Machine-learning estimates, not calculations

{"compound": "cubic FeCo (110)/cubic ruthenium monosilicide (100)", "method": "ML-r2SCAN+rVV10", "remark": "this method failed a lab check: work of separation", "ideal work of separation (W_sep) [J/m^2]": 3.73}
{"compound": "cubic actinium (110)/cubic molybdenum (100)", "method": "ML-r2SCAN+rVV10", "ideal work of separation (W_sep) [J/m^2]": 2.52}